Estimates from a network trained on simulations for real and hypothetical materials

Calculations on the PtSi (011)/CaO (100) interface with ML-r²SCAN+rVV10 yield a shortest interatomic distance across the interface of 1.73 angstrom.